{"formula": "BiCO₃Cl", "sg": "No. 2", "xc": "ML-r2SCAN+U", "remark": "without LO-TO splitting", "highest phonon wavenumber at q = 0 (without LO–TO splitting) [1/cm]": 1520}